Pd₂AlO₆ (1 3 0) (Pbcn) by ML-r2SCAN → γ_surf 1.37 J/m²
orthorhombic CaTiO₃ (010) grown on cubic SiGe (110) by ML-r²SCAN+rVV10 with HSE06 band edges → valence band step from SiGe to CaTiO₃ -3.37 eV
NbH₂ on Ge (111) by ML-r²SCAN with HSE06 band edges (remark: this method failed a lab check) → Schottky barrier to the conduction band 0.59 eV
Cu₃Pd₄ (101̄0) (R3̄) by ML-r2SCAN → γ_surf 1.69 J/m²
UPt₇ (I4/mmm) by ML-r2SCAN → G-modulus 50 GPa
W₃Sc/amorphous ZrO₂ gate stack by ML-r2SCAN (remark: a learned potential made the glass; this method failed a lab check) → effective metal work function 3.69 eV
Sr₃Ag₄Sn₇ (C2/m) by ML-r2SCAN → estimated VBM–CBM gap 0.00 eV
a-La₀.₈₇Zr₀.₁₃O₀.₆₂₆N₀.₆₂₆ by ML-r²SCAN+rVV10 (remark: a learned potential made the glass) → modulus of elasticity in tension 71 GPa